Rough figures, taken from calculations and perturbed at random

Formula & Symmetry & Case & Functional & Remark & ε(+1/+2) − Ev [eV] \\
\hline
monoclinic O2Zr & P2_1/c & Nb_{Zr}–Sr_{Zr} center & approximate HSE06 & the host may rearrange around Nb_Zr–Sr_Zr(+2); a lower state of Nb_Zr–Sr_Zr(+2) may be missing; the host may rearrange around Nb_Zr–Sr_Zr(+1) & 0.63 \\